Surrogate-model predictions for known or invented materials

Calculations on O4 Sb1 Sc1 (C2/c) with ML-r²SCAN (remark: without LO-TO splitting) yield a top optical phonon of 750 cm-1.
With ML-r²SCAN, we obtain for BaTiGeO5 (C2/c) (remark: without LO-TO splitting) a top optical phonon of 856 cm-1.
Calculations on ordered LiBeAgI3.5Br0.5 (P-1) with ML-r2SCAN+rVV10 (remark: without LO-TO splitting) yield a top optical phonon of 521 cm-1.
With ML-r²SCAN, we obtain for Ag6 Ge1 O8 Te1 (I4_1/amd) (remark: without LO-TO splitting) a top optical phonon of 800 cm-1.
With ML-r²SCAN, we obtain for Bi1 Nb1 Ni1 Se3 (P-43m) (remark: without LO-TO splitting) a top optical phonon of 280 cm-1.
With ML-r2SCAN+U, we obtain for ordered PbZr0.2Ti0.8O3 (Cmm2) (remark: without LO-TO splitting) a top optical phonon of 791 cm-1.
Calculations on Na2Sr3I8 (R-3m) with ML-HSE (remark: without LO-TO splitting) yield a top optical phonon of 163 cm-1.
Calculations on B1 Ir3 (Pnma) with ML-r²SCAN (remark: without LO-TO splitting) yield a top optical phonon of 587 cm-1.
Calculations on Ag3 F7 Si1 (Cm) with ML-r²SCAN (remark: without LO-TO splitting) yield a top optical phonon of 735 cm-1.
Calculations on ordered Mg0.5Zn0.5FeO2 (Cmmm) with ML-r2SCAN+U (remark: without LO-TO splitting) yield a top optical phonon of 553 cm-1.
With ML-r²SCAN, we obtain for Hf5 P3 Sc5 Si3 (Fmm2) (remark: without LO-TO splitting) a top optical phonon of 393 cm-1.
Calculations on Ba1 Ga12 Pt4 (Im-3) with ML-r²SCAN (remark: without LO-TO splitting) yield a top optical phonon of 210 cm-1.
Calculations on Mn2CrGaO6 (P1) with ML-r2SCAN+U (remark: without LO-TO splitting) yield a top optical phonon of 665 cm-1.
With ML-r2SCAN+U, we obtain for In1 Li1 S2 (Fd-3m) (remark: without LO-TO splitting) a top optical phonon of 323 cm-1.
With ML-r²SCAN, we obtain for ordered Cd0.5Mg0.5SnAs2 (I-4) (remark: without LO-TO splitting) a top optical phonon of 285 cm-1.
Calculations on Au1 Nb1 (P4/mmm) with ML-r²SCAN (remark: without LO-TO splitting) yield a top optical phonon of 188 cm-1.
Calculations on Fe1 O3 Sc1 (Pnma) with ML-r2SCAN+U (remark: without LO-TO splitting) yield a top optical phonon of 678 cm-1.
With ML-r²SCAN, we obtain for Al1 Mn5 Sb3 (P6_3/mcm) (remark: without LO-TO splitting) a top optical phonon of 313 cm-1.
With ML-r²SCAN, we obtain for Hf1 P2 Pt4 (P4_2/mnm) (remark: without LO-TO splitting) a top optical phonon of 397 cm-1.
With ML-r2SCAN+rVV10, we obtain for ordered Sr3AlS4Br0.5Cl0.5 (P1) (remark: without LO-TO splitting) a top optical phonon of 487 cm-1.
With ML-r²SCAN, we obtain for Bi2 Ca1 O4 (I4_1cd) (remark: without LO-TO splitting) a top optical phonon of 572 cm-1.
With ML-PBEsol+U, we obtain for KBiFe2O6(O2) (P1) (remark: without LO-TO splitting) a top optical phonon of 916 cm-1.
With ML-r²SCAN, we obtain for Ba2 Cd4 K6 O12 Sr1 Zn2 (P2_1) (remark: without LO-TO splitting) a top optical phonon of 569 cm-1.
With ML-r²SCAN, we obtain for ordered Al4.5Ga4.5Te4HO26 (Amm2) (remark: without LO-TO splitting) a top optical phonon of 1728 cm-1.
With ML-r2SCANh, we obtain for ordered Cs0.5Li0.5O (P6_3/mmc) (remark: without LO-TO splitting) a top optical phonon of 916 cm-1.
With ML-r2SCAN+rVV10, we obtain for Bi1 Br9 Cs2 Sn2 (C2) (remark: without LO-TO splitting) a top optical phonon of 172 cm-1.
With ML-r²SCAN, we obtain for CsHoO2 (P63/mmc) (remark: without LO-TO splitting) a top optical phonon of 498 cm-1.
With ML-HSEsol, we obtain for Ga2SbP (P-4m2) (remark: without LO-TO splitting) a top optical phonon of 334 cm-1.
Calculations on Cd8Be8O15S (C2) with ML-r2SCANh (remark: without LO-TO splitting) yield a top optical phonon of 867 cm-1.
Calculations on Ag2 Cl4 Sn1 (Fmm2) with ML-r2SCAN+rVV10 (remark: without LO-TO splitting) yield a top optical phonon of 237 cm-1.
With ML-r2SCAN+rVV10, we obtain for Ba5 F20 Hg2 Ni3 (Pc) (remark: without LO-TO splitting) a top optical phonon of 495 cm-1.
With ML-r2SCAN+rVV10, we obtain for Ba4 Ge1 P4 (P-43n) (remark: without LO-TO splitting) a top optical phonon of 322 cm-1.